Approximate values: calculated results with some random noise added.

Approximate DFT (r2SCAN) | the complex formed by La at the Hf position and Y at the Hf position in hafnium oxide (Pca21, no. 29) | ε(0/−2) − E_v | -0.43 eV
The approximate DFT (r2SCAN) value of the work per unit area to separate the interface without relaxation for CdV on amorphous Al2O3 (remark: a learned potential made the glass) is about 0.78 J m⁻².
Note on C migration by the vacancy mechanism in GeO2 (P3121, α-quartz, on O's site, paired with a vacancy of O, charge -2): max. E_TS over solute jumps with approximate DFT (r2SCAN) is 2.97 eV.
The short answer is that the approximate r2SCAN+rVV10 separation work for cubic AuZn(100)/matlockite-type BaHCl(001) (remark: this method failed a lab check: work of separation) is about 0.34 J m⁻².
Modelling a-Ti0.50Si0.50/Si interface model 14 with P_Si in plane 4 (site 4, 4 Si in the first shell) with approximate r2SCAN (VASP, relaxed), one finds that the segregation energy ΔE_seg vs. bulk is about -0.3 eV.
The energy of segregation to the interface from within Si0.5Ge0.5 obtained with approximate DFT (r2SCAN) for Br as an interstitial at the interface of Si0.5Ge0.5 on Ge(001) (1.55×10¹⁴ per cm²) (remark: the alloy is an ordered stand-in) is about -0.04 eV.
The approximate hybrid DFT (HSE06) prediction for the migration energy along [0 0 1] of Na diffusing interstitially in zirconium silicate (I41/amd, no. 141, zircon-type, q=+1) is about 0.27 eV.
The energy of segregation per defect for the Cl-doped W Σ19(116) grain boundary (large-volume substitutional site), according to approximate HSE06 (Ansatz, on a learned potential's structure, mesh ang: 24), is -3.6 eV.
Approximate hybrid DFT (HSE06) binding energy of the complex (energy released on pairing) for neutral defects for the complex formed by Y at the Ca position and interstitial F in fluorite calcium fluoride: 7.7 eV.
